Neural-network predictions

When the (511) surface of CrGe3 (space group Cmmm) is calculated with ML-DFT-r2SCAN, the adsorption energy of F by r2SCAN is -1.0 eV. We ran ML-r²SCAN+rVV10 on the interchange of one Mn atom and one Sn atom in Sn2MnTe3 (space group No. 62) (charge: 0) and found that its energy to exchange two nearby atoms is 0.7 eV. We ran ML-DFT-HSE06 on Cu3Ba2O5 (space group No. 14) and found that its predicted band gap is 2.7 eV. When LiFe2O5Ga (space group No. 44) is calculated with ML-r²SCAN+U, the formation energy is -1.9 eV per atom. When the (110) surface of Mg4Bi2N (space group I4/mmm) is calculated with ML-DFT-r2SCAN, the work function is 4.1 eV. We ran ML-DFT-r2SCAN on the (112) surface of FeAu3 (space group Immm) and found that its work function is 4.9 eV. When TaZr4Te4 (space group No. 156) is calculated with ML-DFT-r2SCAN, the phonon-limited resistivity at 300 K is 82 μΩ cm. We ran ML-r²SCAN+rVV10 on ordered Rb0.2K0.8Cl (space group No. 71) and found that its hole mass is 3.2 m_e. When Po2O3F2 (space group P-1) is calculated with ML-r²SCAN and r²SCAN+rVV10, the static dielectric constant is 29. We ran ML-r²SCAN+rVV10 on a-Sn23.7Zr5.3Te4.3O66.7 (remark: a learned potential made the glass) and found that its formation energy is -2.0 eV/atom. When TaN-terminated ε-Fe2N-type Ta2N (11−21) covered by Al3Sc (111) is calculated with ML-r²SCAN+rVV10 (remark: this method failed a lab check), the work of separation is 3.1 J/m². We ran ML-r²SCAN with hybrid band edges on an amorphous La0.7Si0.3O1.65/GaAs stack (remark: a learned potential made the glass; this method failed a lab check) and found that its electron barrier is 2.5 eV.